# Machine-learning estimates for known or invented materials

Formula & Space group & Functional & Result \\
\hline
Zn₆CF₁₆ & I4̄3m & ML-r2SCAN & hole effective mass 4.6 m_0 \\
Li₂GeTe₃ & Pc & ML-r2SCAN+rVV10 & hole effective mass 0.82 m_0 \\
Rb₃Cd₂GeF₉ & P3̄m1 & ML-r2SCAN & hole effective mass 1.27 m_0 \\
Li₄In₆Se₁₁ & C2 & ML-r2SCAN+rVV10 & hole effective mass 1.10 m_0 \\
Cs₂AgCl₃ & Pnma & ML-r2SCAN+rVV10 & hole effective mass 7.3 m_0 \\
CuSbS & Pnma & ML-HSE06 with spin-orbit coupling where it matters, averaged at 300 K, over all directions & avg. m_h* at the HSE06 level 0.36 m_0 \\
V₂I₃F & C2/m & ML-r2SCAN+U+rVV10 & hole effective mass 6.1 m_0 \\
RbLi2PSe4 & I-42m & ML-r2SCAN & hole effective mass 1.35 m_0 \\
YGaIrO₆ & P312 & ML-r2SCAN & hole effective mass 4.3 m_0 \\
Ga₄MnS₇ & Pmn2₁ & ML-r2SCAN & hole effective mass 5.6 m_0 \\
Li₃BaCuTe₃ & Pmm2 & ML-r2SCAN+rVV10 & hole effective mass 0.64 m_0 \\
CrC3Sb3H6Se6 & R-3 & ML-r2SCAN+rVV10 & hole effective mass 1.29 m_0 \\